Machine-learning estimates for real and hypothetical materials (not first-principles results):

formula & symmetry & method & estimated onset above band gap [eV] \\
\hline
KCoSeS & #160 & ML-r2SCAN shifted to the HSE06 gap & 0.42 \\